ML estimates for known or invented materials (not calculations).

Compound	Symmetry	Functional	Result
monoclinic Sc$_{3}$Ti$_{2}$Ag$_{6}$Sb$_{3}$Pb$_{4}$O$_{27}$	C2/c	ML-r²SCAN+rVV10	effective mass of holes 4.7 mₑ
cubic InMo$_{4}$Se$_{8}$	F$\bar{4}$3m	ML-r²SCAN	effective mass of holes 5.9 mₑ
orthorhombic H$_{25}$C$_{15}$S$_{3}$N$_{5}$O$_{7}$	Fdd2	ML-r²SCAN, averaged at 300 K, over all directions	average hole effective mass 11.1 mₑ
orthorhombic MgSc$_{4}$S$_{7}$	Pnc2	ML-r²SCAN+rVV10	effective mass of holes 0.80 mₑ
orthorhombic Er$_{7}$C$_{2}$NBr$_{12}$	Imm2	ML-r²SCAN+rVV10	effective mass of holes 8.7 mₑ
Sn11H9N3O4	P21/m	ML-r²SCAN+rVV10	effective mass of holes 1.02 mₑ
monoclinic Sr$_{12}$Al$_{3}$O$_{10}$F$_{13}$	Cm	ML-r²SCAN	effective mass of holes 6.3 mₑ
cubic Sr$_{2}$As$_{6}$O$_{11}$	I2$_{1}$3	ML-r²SCAN	effective mass of holes 4.6 mₑ
monoclinic SrMg$_{2}$F$_{6}$	C2/m	ML-r²SCAN+U	effective mass of holes 9.2 mₑ
Na2ScNpSe4	P2/m	ML-r²SCAN+rVV10	effective mass of holes 0.96 mₑ
AgCrF6	R-3	ML-r²SCAN+U	effective mass of holes 3.5 mₑ
orthorhombic TaF$_{5}$	Pnma	ML-r²SCAN+rVV10	effective mass of holes 15.2 mₑ
orthorhombic K$_{2}$SrMgI$_{2}$Cl$_{4}$	Fdd2	ML-r²SCAN+rVV10	effective mass of holes 3.3 mₑ
monoclinic K$_{2}$Li$_{2}$InSe$_{4}$	C2/m	ML-r²SCAN	effective mass of holes 1.42 mₑ
NbON	Fdd2	ML-r²SCAN	effective mass of holes 1.34 mₑ
monoclinic CuZn$_{2}$(PO$_{4}$)$_{2}$	P2$_{1}$/c	ML-r²SCAN+U	effective mass of holes 6.2 mₑ
orthorhombic Al(OH)O	Pna2$_{1}$	ML-r²SCAN	effective mass of holes 3.4 mₑ
trigonal CsRaY$_{3}$WF$_{18}$	P3	ML-r²SCAN	effective mass of holes 29.1 mₑ
MgZnIn2As2Se2	P-1	ML-r²SCAN	effective mass of holes 0.52 mₑ
monoclinic Rb$_{8}$Th$_{4}$Se$_{3}$O$_{9}$	P2/m	ML-r²SCAN+rVV10	effective mass of holes 1.95 mₑ
monoclinic Ba$_{2}$Zn$_{2}$P$_{2}$O	C2/m	ML-r²SCAN	effective mass of holes 0.67 mₑ
Sr3BiBO6	R-3c	ML-r²SCAN	effective mass of holes 1.71 mₑ
Cs4PuSe4	C2/m	ML-r²SCAN+rVV10	effective mass of holes 2.78 mₑ
triclinic Si$_{11}$H$_{15}$ClN$_{2}$O$_{3}$S	P$\bar{1}$	ML-r²SCAN+rVV10	effective mass of holes 6.5 mₑ
triclinic LiCa$_{7}$HfBiS$_{11}$	P$\bar{1}$	ML-r²SCAN	effective mass of holes 1.44 mₑ
triclinic LuSc$_{3}$O$_{6}$	P1	ML-r²SCAN	effective mass of holes 4.5 mₑ
RbU2O4F5	Cmcm	ML-r²SCAN	effective mass of holes 5.7 mₑ
orthorhombic BaGa$_{4}$Se$_{7}$	Pmn2$_{1}$	ML-r²SCAN+rVV10	effective mass of holes 1.30 mₑ
orthorhombic Sr$_{2}$TaN$_{3}$	Cmc2$_{1}$	ML-r²SCAN	effective mass of holes 2.74 mₑ
trigonal Al$_{4}$La$_{2}$O$_{9}$	P$\bar{3}$c1	ML-r²SCAN+U	effective mass of holes 2.71 mₑ
monoclinic ZrTe$_{2}$O$_{8}$	C2/c	ML-r²SCAN, averaged at 300 K, over all directions	average hole effective mass 3.4 mₑ
triclinic Mg$_{5}$Nb$_{4}$O$_{15}$	P1	ML-r²SCAN	effective mass of holes 6.1 mₑ